Surrogate-model predictions

{"compound": "low quartz (SiO2)", "system": "bromine–aluminum complex (Br_O–Al_Si)", "method": "ML-predicted HSE06", "remark": "shallow levels aren't counted", "(0/2−) charge transition level above the VBM [eV]": 6.84}
{"compound": "diamond cubic Si", "space_group": "Fd-3m", "system": "Cl on Si's site next to interstitial O", "method": "surrogate HSE06", "remark": "shallow levels aren't counted", "(3+/2+) charge transition level above the VBM [eV]": 0.17}
{"compound": "GaP", "system": "iron–calcium complex (Fe_Ga–Ca_Ga)", "method": "ML-predicted HSE06", "remark": "shallow levels aren't counted", "(−/2−) charge transition level above the VBM [eV]": 1.27}
{"compound": "HfZrO4", "space_group": "Pc", "system": "Ge on Zr's site next to Si on Hf's site, an ordered alloy", "method": "estimated HSE06", "remark": "shallow levels aren't counted", "(0/2−) charge transition level above the VBM [eV]": 4.15}
{"compound": "cubic CeO2", "system": "vanadium interstitial defect adjacent to a silver-for-cerium substitution", "method": "ML-estimated HSE06", "remark": "shallow levels aren't counted", "(3+/2+) charge transition level above the VBM [eV]": 0.63}
{"compound": "4H-SiC", "system": "scandium–cobalt complex (Sc_Si–Co_Si)", "method": "ML-estimated HSE06", "remark": "shallow levels aren't counted", "(+/0) charge transition level above the VBM [eV]": 0.21}
{"compound": "AlN", "system": "tantalum–arsenic complex (Ta_Al–As_N)", "method": "estimated HSE06", "remark": "shallow levels aren't counted", "acceptor ionization energy (0/−) [eV]": 5.32}
{"compound": "zircon-type ZrSiO4", "system": "tungsten–sodium complex (W_Zr–Na_Zr)", "method": "ML-estimated HSE06", "remark": "shallow levels aren't counted", "(+/−) charge transition level above the VBM [eV]": 1.07}
{"compound": "hexagonal La2O3", "system": "sulfur–beryllium complex (S_O–Be_La)", "method": "surrogate HSE06", "remark": "shallow levels aren't counted", "(3+/+) charge transition level above the VBM [eV]": 2.04}
{"compound": "GaAs", "system": "zirconium–titanium complex (Zr_Ga–Ti_Ga)", "method": "ML-predicted HSE06", "remark": "shallow levels aren't counted", "(2+/+) charge transition level above the VBM [eV]": 0.39}
{"compound": "Si2N2O", "space_group": "Cmc21", "system": "K on Si's site next to Mg on Si's site", "method": "estimated HSE06", "remark": "shallow levels aren't counted", "(+/0) charge transition level above the VBM [eV]": 1.51}
{"compound": "c-BN", "system": "oxygen–chromium complex (O_i–Cr_i)", "method": "ML-predicted HSE06", "remark": "shallow levels aren't counted", "(2+/+) charge transition level above the VBM [eV]": 2.2}
{"compound": "Ge", "system": "lithium–palladium complex (Li_i–Pd_Ge)", "method": "surrogate HSE06", "remark": "shallow levels aren't counted", "acceptor ionization energy (0/−) [eV]": 0.4}
{"compound": "bixbyite In2O3", "system": "phosphorus–phosphorus complex (P_O–P_In)", "method": "surrogate HSE06", "remark": "shallow levels aren't counted", "(5+/3+) charge transition level above the VBM [eV]": 1.3}
{"compound": "MgO", "system": "phosphorus–lanthanum complex (P_Mg–La_Mg)", "method": "estimated HSE06", "remark": "shallow levels aren't counted", "acceptor ionization energy (0/−) [eV]": 5.86}
{"compound": "monoclinic ZrO2", "space_group": "No. 14", "system": "strontium–lithium complex (Sr_Zr–Li_Zr)", "method": "ML-predicted HSE06", "remark": "shallow levels aren't counted", "(−/3−) charge transition level above the VBM [eV]": 1.66}
{"compound": "2H-MoS2", "system": "lithium–germanium complex (Li_Mo–Ge_Mo)", "method": "ML-HSE06", "remark": "shallow levels aren't counted", "acceptor ionization energy (0/−) [eV]": 0.17}
{"compound": "monoclinic Ga2O3", "system": "scandium–carbon complex (Sc_Ga–C_O)", "method": "surrogate HSE06", "remark": "shallow levels aren't counted", "(3+/2+) charge transition level above the VBM [eV]": 2.23}
{"compound": "monoclinic HfO2", "system": "strontium–sodium complex (Sr_Hf–Na_Hf)", "method": "ML-predicted HSE06", "remark": "shallow levels aren't counted", "acceptor ionization energy (0/−) [eV]": 0.88}
{"compound": "wurtzite BeO", "space_group": "P63mc", "system": "Be on O's site next to Ta on Be's site", "method": "ML-HSE06", "remark": "shallow levels aren't counted", "acceptor ionization energy (0/−) [eV]": 5.68}
{"compound": "ZnO", "system": "manganese–tin complex (Mn_i–Sn_Zn)", "method": "ML-predicted HSE06", "remark": "shallow levels aren't counted", "(+/0) charge transition level above the VBM [eV]": 2.33}
{"compound": "α-Al2O3", "system": "phosphorus–chlorine complex (P_O–Cl_O)", "method": "ML-predicted HSE06", "remark": "shallow levels aren't counted", "(+/0) charge transition level above the VBM [eV]": 3.3}
{"compound": "ZnSe", "system": "tin–aluminum complex (Sn_Zn–Al_Zn)", "method": "ML-HSE06", "remark": "shallow levels aren't counted", "(3+/+) charge transition level above the VBM [eV]": 1.22}
{"compound": "diamond (C)", "system": "oxygen–indium complex (O_C–In_C)", "method": "ML-HSE06", "remark": "shallow levels aren't counted", "acceptor ionization energy (0/−) [eV]": 2.77}